These calculated values have been blurred a little, so none is exact.

The short answer is that the approximate r2SCAN migration barrier (in all three dimensions) for In migration by the vacancy mechanism in C (Fd-3m, diamond-cubic, on C's site, paired with a vacancy of C, charge -2, unpaired electrons: 1) (remark: r2SCAN's barrier changed by -0.86 eV from the smaller supercell to the larger, so it may not be converged in the cell's size) is about 10.07 eV.
Evaluating the migration barrier (in all three dimensions) for Cu migration by the interstitial mechanism in TiO2 (I41/amd, anatase, charge +1) with approximate r2SCAN gives 0.88 eV.
Note that the approximate HSE06 migration barrier (in all three dimensions) for diffusion of Ga-site B via Ga vacancies in wurtzite GaN (-3 charge state) is 2.0 eV.
The migration barrier (along [0 1 0]) that approximate r2SCAN assigns to Brᵢ migration in β-Ga₂O₃ (+1 charge state) is 0.39 eV.
Our approximate r2SCAN estimate of the migration barrier (within the (0 0 1) plane) for Sᵢ migration in hexagonal La₂O₃ (+2 charge state) is 1.21 eV.
Property: migration barrier (within the (0 0 1) plane); system: Znᵢ migration in hexagonal La₂O₃ (neutral); approximate r2SCAN value: 0.5 eV.
The approximate r2SCAN migration barrier (in all three dimensions) for diffusion of Ga-site Ti via Ga vacancies in zinc-blende GaSb (-2 charge state) is 1.0 eV.
